Formula  Space group  System  Functional  Remark  Result
ZnCs2SbH  Cc  -  ML-DFT-r2SCAN  -  hole eff. mass 1.6 m0
TbKSe2  R-3m  -  ML-r2SCAN+rVV10  without LO-TO splitting  highest Γ-point phonon frequency 184 cm^-1
Re  P63/mmc  dilute Ag solute  ML-DFT-r2SCAN  -  solution enthalpy referenced to the pure solute element 1.8 eV
Ru4V  I4/m  -  ML-DFT-r2SCAN  -  bulk modulus 299 GPa
a-Ti–La–O (22.7 at.% Ti, 12.8 at.% La and 64.5 at.% O)  -  -  ML-DFT-r2SCAN  a learned potential made the glass  ε(0) 27
P-4m2 Si3Ge(210) [diamond structure (310)] on F-43m ZnSe(110)  -  -  ML-r2SCAN+rVV10 with HSE06 band edges  -  hole barrier from Si3Ge into ZnSe 1.3 eV
Ir2Er7Te2  Imm2  -  ML-DFT-r2SCAN  4f levels left out  predicted energy gap 0.0 eV
Al4SeS8  Pbam  -  ML-r2SCAN+rVV10  -  bulk modulus 41 GPa
CuZr6Sb2  P-62m  -  ML-r2SCAN+rVV10  -  bulk modulus 122 GPa
a-Lu–Zr–O (21 at.% Lu, 15.8 at.% Zr and 63.2 at.% O)  -  -  ML-r2SCAN with HSE06's shift  a learned potential made the glass; this method failed a lab check  predicted Tauc band gap 5.2 eV
CuBSe2  I-42d  iron replacing copper (FeCu)  ML-r2SCAN with HSE06 band edges  further charges may be stable  (+1/0) thermodynamic transition level above the valence band edge 1.0 eV
a-Ga–Sn–In–O (19.8 at.% Ga, 9.5 at.% Sn, 8.8 at.% In and 61.9 at.% O)  -  -  ML-r2SCAN+rVV10  a learned potential made the glass  Young's modulus 121 GPa